ML-r2SCAN with HSE06's shift gives amorphous Ge58Si29Al13 oxide (remark: a learned potential made the glass; this method failed a lab check) an estimated Tauc band gap of 5.12 eV. ML-r2SCAN with HSE06's shift predicts that amorphous Si37Ge33S30 oxide (remark: a learned potential made the glass; this method failed a lab check) has an estimated Tauc band gap of 5.51 eV. ML-r2SCAN with HSE06's shift predicts that glassy Ti-doped Ta2O5 (19 cation % Ti) (remark: a learned potential made the glass; this method failed a lab check) has an estimated Tauc band gap of 4.44 eV. ML-r2SCAN with HSE06's shift gives glassy Al-Na-Si-B-O (cation ratio Al:Na:Si:B = 55:29:9:7) (remark: a learned potential made the glass; this method failed a lab check) an estimated Tauc band gap of 5.40 eV. ML-r2SCAN with HSE06's shift predicts that glassy (Ti0.67Si0.33)O2 (remark: a learned potential made the glass; this method failed a lab check) has an estimated Tauc band gap of 4.29 eV. ML-r2SCAN with HSE06's shift predicts that amorphous Si58W42 oxide (remark: a learned potential made the glass; this method failed a lab check) has an estimated Tauc band gap of 4.37 eV. ML-r2SCAN with HSE06's shift predicts that glassy arsenic-selenium-sulfur (36 at.% As, 43 at.% Se and 21 at.% S) (remark: a learned potential made the glass; this method failed a lab check) has an estimated Tauc band gap of 1.69 eV. ML-r2SCAN with HSE06's shift gives glassy Si-In-O (cation ratio Si:In = 65:35) (remark: a learned potential made the glass; this method failed a lab check) an estimated Tauc band gap of 4.07 eV. ML-r2SCAN with HSE06's shift predicts that glassy Hf23.4La8.3Sc6O50.5N11.8 (remark: a learned potential made the glass; this method failed a lab check) has an estimated Tauc band gap of 3.89 eV. ML-r2SCAN with HSE06's shift predicts that glassy Lu31.6Y11.1O43.5N13.7 (remark: a learned potential made the glass; this method failed a lab check) has an estimated Tauc band gap of 3.42 eV. ML-r2SCAN with HSE06's shift predicts that glassy germanium-tellurium-sulfur (32 at.% Ge, 43 at.% Te and 25 at.% S) (remark: a learned potential made the glass; this method failed a lab check) has an estimated Tauc band gap of 0.74 eV. ML-r2SCAN with HSE06's shift gives glassy Hf32.1La4Lu3.6O30.2N30.2 (remark: a learned potential made the glass; this method failed a lab check) an estimated Tauc band gap of 3.22 eV. ML-r2SCAN with HSE06's shift predicts that glassy Si-Al-Ca-O (cation ratio Si:Al:Ca = 45:29:26) (remark: a learned potential made the glass; this method failed a lab check) has an estimated Tauc band gap of 6.42 eV. ML-r2SCAN with HSE06's shift predicts that amorphous Mo74Al18P8 oxide (remark: a learned potential made the glass; this method failed a lab check) has an estimated Tauc band gap of 4.04 eV. ML-r2SCAN with HSE06's shift predicts that glassy La-Ga-Si-O (cation ratio La:Ga:Si = 52:40:8) (remark: a learned potential made the glass; this method failed a lab check) has an estimated Tauc band gap of 4.91 eV. ML-r2SCAN with HSE06's shift gives glassy Al18.1Ta16.1O62.5N3.3 (remark: a learned potential made the glass; this method failed a lab check) an estimated Tauc band gap of 4.53 eV. ML-r2SCAN with HSE06's shift gives glassy arsenic-antimony-tellurium-selenium (16 at.% As, 35 at.% Sb, 18 at.% Te and 31 at.% Se) (remark: a learned potential made the glass; this method failed a lab check) an estimated Tauc band gap of 0.88 eV. ML-r2SCAN with HSE06's shift predicts that glassy Al22.9Si15.9O50.7N10.4 (remark: a learned potential made the glass; this method failed a lab check) has an estimated Tauc band gap of 5.58 eV. ML-r2SCAN with HSE06's shift predicts that glassy Al-Mg-K-O (cation ratio Al:Mg:K = 71:17:12) (remark: a learned potential made the glass; this method failed a lab check) has an estimated Tauc band gap of 5.09 eV. ML-r2SCAN with HSE06's shift gives glassy bismuth-silicon-selenium (9 at.% Bi, 19 at.% Si and 72 at.% Se) (remark: a learned potential made the glass; this method failed a lab check) an estimated Tauc band gap of 1.75 eV. ML-r2SCAN with HSE06's shift predicts that amorphous Al37Zr35Hf15P13 oxynitride with 12% N (remark: a learned potential made the glass; this method failed a lab check) has an estimated Tauc band gap of 4.44 eV. ML-r2SCAN with HSE06's shift gives glassy (P0.79Ta0.21)2O5 (remark: a learned potential made the glass; this method failed a lab check) an estimated Tauc band gap of 5.06 eV. ML-r2SCAN with HSE06's shift predicts that glassy In-Sn-Zn-Hf-O (cation ratio In:Sn:Zn:Hf = 39:30:18:13) (remark: a learned potential made the glass; this method failed a lab check) has an estimated Tauc band gap of 2.54 eV. ML-r2SCAN with HSE06's shift predicts that amorphous Hf37Zr32La31 oxide (remark: a learned potential made the glass; this method failed a lab check) has an estimated Tauc band gap of 5.30 eV. ML-r2SCAN with HSE06's shift predicts that amorphous Ge42S44Se14 (remark: a learned potential made the glass; this method failed a lab check) has an estimated Tauc band gap of 1.53 eV. ML-r2SCAN with HSE06's shift predicts that glassy Al-Nb-O (cation ratio Al:Nb = 55:45) (remark: a learned potential made the glass; this method failed a lab check) has an estimated Tauc band gap of 4.36 eV. ML-r2SCAN with HSE06's shift predicts that glassy B-Mg-Zr-O (cation ratio B:Mg:Zr = 70:24:6) (remark: a learned potential made the glass; this method failed a lab check) has an estimated Tauc band gap of 6.13 eV. ML-r2SCAN with HSE06's shift predicts that glassy Si31.4P3.1O55.7N9.8 (remark: a learned potential made the glass; this method failed a lab check) has an estimated Tauc band gap of 6.18 eV. ML-r2SCAN with HSE06's shift gives glassy Hf33.7Nb3.7Ta3.2O8.9N50.5 (remark: a learned potential made the glass; this method failed a lab check) an estimated Tauc band gap of 2.77 eV. ML-r2SCAN with HSE06's shift gives glassy (Ti0.36Zr0.34Si0.3)O2 (remark: a learned potential made the glass; this method failed a lab check) an estimated Tauc band gap of 4.41 eV. ML-r2SCAN with HSE06's shift gives amorphous Si61B34Mg5 oxide (remark: a learned potential made the glass; this method failed a lab check) an estimated Tauc band gap of 7.82 eV. ML-r2SCAN with HSE06's shift gives glassy Ge22.2Hf9.8Ta5.6O31.2N31.2 (remark: a learned potential made the glass; this method failed a lab check) an estimated Tauc band gap of 3.29 eV.